Surrogate-model predictions for possibly hypothetical materials.

crystal; symmetry; system; theory; remark; transition level below conduction band (+1/0) [eV]
monoammine lithium borohydride; Pnma, No. 62; O_N defect; ML-r²SCAN+rVV10 with HSE06 band edges; further charges may be stable; 3.70